Task: estimate the ML-r2SCAN+rVV10 result for lanthanum trichloride (LaCl3) (P63/m) (remark: without LO-TO splitting).
Answer: highest-frequency Γ mode without LO–TO splitting 246 cm-1

Q: What does ML-HSE give for Dy on the Ca site in CaDyScSe4 (Pnma) (remark: further charges may be stable; 4f levels left out)?
A: The (0/1-) defect level above the top of the valence band is 2.2 eV.

Task: estimate the ML-r2SCAN+rVV10 result for InHg3As3S (R-3m).
Answer: ΔHf 0.0 eV atom⁻¹

Q: What does ML-RPBE give for the (131) surface plane of ZrV5N6 (C2/m)?
A: The COOH adsorption energy (RPBE) is -0.8 eV.

Task: estimate the ML-r²SCAN result for Y2Ni9In (Cmmm).
Answer: ΔHf -0.3 eV atom⁻¹

Task: estimate the ML-r²SCAN result for Y4Sc4BCCl10 (C2/m).
Answer: ΔHf -2.0 eV atom⁻¹

Task: estimate the ML-r2SCANh result for PdSn2AsTl2 (I-4m2).
Answer: predicted energy band gap 0.0 eV

Q: What does ML-r²SCAN give for ZrSn2O4 (P42/mbc)?
A: The bulk modulus is 58 GPa.